Estimated by a model fitted to DFT

Within ML-predicted hybrid DFT (HSE06), N_i–W_Ge in Ge (germanium) is found to have a complex binding energy ((W_Ge–N_i)^{+} formed from W_Ge^{+} + N_i^{0}, positive = bound) of 1.33 eV.

In_Sc–Ga_Sc in C-type scandium sesquioxide was studied in ML-predicted hybrid DFT (HSE06), where its complex binding energy (neutral pair from neutral constituents, positive = bound) equals 0.06 eV.

Within estimated hybrid DFT (HSE06), Ag on Si's site next to Se on Si's site in diamond cubic Si (Fd-3m) is found to have a complex binding energy (n-type limit, EF = Ec, positive = bound) of 2.04 eV.

Within estimated hybrid DFT (HSE06), O_i–P_O in hexagonal lanthanum sesquioxide is found to have a complex binding energy ((P_O–O_i)^{+} formed from P_O^{3+} + O_i^{2-}, positive = bound) of 2.83 eV.

Within estimated hybrid DFT (HSE06), Y on In's site next to Zr on In's site in bixbyite In2O3 (Ia-3) is found to have a complex binding energy (EF = Ev + Eg/2, positive = bound) of 0.07 eV.

Within ML-estimated hybrid DFT (HSE06), Co_i–P_O in ordered Hf0.5Zr0.5O2 (Pc, #7) (long-range-ordered alloy) is found to have a complex binding energy ((P_O–Co_i)^{-} formed from P_O^{-} + Co_i^{0}, positive = bound) of 0.54 eV.

Within ML-estimated hybrid DFT (HSE06), a vacancy of Hf next to interstitial Cu in monoclinic HfO2 (P21/c) is found to have a complex binding energy ((V_Hf–Cu_i)^{-} formed from V_Hf^{3-} + Cu_i^{2+}, positive = bound) of 4.41 eV.

Ga on Zr's site next to Re on Zr's site in monoclinic ZrO2 (P21/c) was studied in ML-predicted hybrid DFT (HSE06), where its complex binding energy ((Ga_Zr–Re_Zr)^{-} formed from Ga_Zr^{-} + Re_Zr^{0}, positive = bound) equals 0.15 eV.

Within ML-predicted hybrid DFT (HSE06), S_N–As_N in AlN (aluminium nitride) is found to have a complex binding energy ((As_N–S_N)^{+} formed from As_N^{0} + S_N^{+}, positive = bound) of -0.03 eV.

Within ML-hybrid DFT (HSE06), Mn_i–Ga_Sn in rutile tin(IV) oxide is found to have a complex binding energy ((Ga_Sn–Mn_i)^{+} formed from Ga_Sn^{-} + Mn_i^{2+}, positive = bound) of 1.51 eV.

Y_Ti–Li_Ti in anatase (titanium(IV) oxide) was studied in ML-estimated hybrid DFT (HSE06), where its complex binding energy ((Li_Ti–Y_Ti)^{2-} formed from Li_Ti^{-} + Y_Ti^{-}, positive = bound) equals 0.32 eV.

Mg on C's site next to interstitial H in 4H-SiC (P63mc) was studied in ML-estimated hybrid DFT (HSE06), where its complex binding energy ((Mg_C–H_i)^{+} formed from Mg_C^{0} + H_i^{+}, positive = bound) equals 1.86 eV.

Within surrogate hybrid DFT (HSE06), Sb_Si–Cd_Si in α-quartz silicon(IV) oxide is found to have a complex binding energy ((Cd_Si–Sb_Si)^{0} formed from Cd_Si^{-} + Sb_Si^{+}, positive = bound) of 1.34 eV.

C on O's site next to Mg on Al's site in theta-Al2O3 (C2/m) was studied in surrogate hybrid DFT (HSE06), where its complex binding energy ((C_O–Mg_Al)^{5+} formed from C_O^{4+} + Mg_Al^{+}, positive = bound) equals 3.29 eV.

N_i–O_As in AlAs (aluminium arsenide) was studied in ML-hybrid DFT (HSE06), where its complex binding energy (neutral pair from neutral constituents, positive = bound) equals 2.3 eV.

Within ML-predicted hybrid DFT (HSE06), V_Ga–B_Ga in β-gallium sesquioxide is found to have a complex binding energy ((B_Ga–V_Ga)^{+} formed from B_Ga^{0} + V_Ga^{+}, positive = bound) of 0.17 eV.

Sr_Ga–F_As in CuAu-I ordered In0.5Ga0.5As (P-4m2, #115) (long-range-ordered alloy) was studied in ML-hybrid DFT (HSE06), where its complex binding energy ((F_As–Sr_Ga)^{+} formed from F_As^{2+} + Sr_Ga^{-}, positive = bound) equals 1.78 eV.

Cl_i–C_N in GaN (gallium mononitride) was studied in ML-predicted hybrid DFT (HSE06), where its complex binding energy (n-type limit, EF = Ec, positive = bound) equals -0.04 eV.

Mg_C–Ga_C in cubic diamond (carbon) was studied in ML-estimated hybrid DFT (HSE06), where its complex binding energy ((Ga_C–Mg_C)^{2+} formed from Ga_C^{+} + Mg_C^{+}, positive = bound) equals 4.7 eV.

Within surrogate hybrid DFT (HSE06), Ti_In–Sc_Zn in InGaZnO4 (indium gallium zinc oxide) (P2/m, #10) (long-range-ordered alloy) is found to have a complex binding energy (neutral pair from neutral constituents, positive = bound) of -0.18 eV.

Within surrogate hybrid DFT (HSE06), K on B's site next to interstitial O in cubic BAs (F-43m) is found to have a complex binding energy (neutral pair from neutral constituents, positive = bound) of 0.91 eV.

Sn_B–Ca_B in hexagonal boron nitride was studied in surrogate hybrid DFT (HSE06), where its complex binding energy ((Ca_B–Sn_B)^{+} formed from Ca_B^{0} + Sn_B^{+}, positive = bound) equals 0.99 eV.

Within estimated hybrid DFT (HSE06), Ga on W's site next to Se on W's site in 2H-WSe2 (P63/mmc) is found to have a complex binding energy ((Ga_W–Se_W)^{2-} formed from Ga_W^{2-} + Se_W^{0}, positive = bound) of 0.24 eV.

Y_Zn–Cu_Zn in ZnO (zinc monoxide) was studied in surrogate hybrid DFT (HSE06), where its complex binding energy ((Cu_Zn–Y_Zn)^{+} formed from Cu_Zn^{0} + Y_Zn^{+}, positive = bound) equals 0.11 eV.

Within surrogate hybrid DFT (HSE06), interstitial C next to interstitial Fe in cubic Y2O3 (Ia-3) is found to have a complex binding energy (neutral pair from neutral constituents, positive = bound) of 1.38 eV.

H_i–Zr_Ga in GaAs (gallium monoarsenide) was studied in estimated hybrid DFT (HSE06), where its complex binding energy (EF = Ev + Eg/2, positive = bound) equals 0.39 eV.

Nb_Ge–N_O in rutile germanium(IV) oxide (P42/mnm, #136) was studied in estimated hybrid DFT (HSE06), where its complex binding energy ((N_O–Nb_Ge)^{+} formed from N_O^{0} + Nb_Ge^{+}, positive = bound) equals -0.16 eV.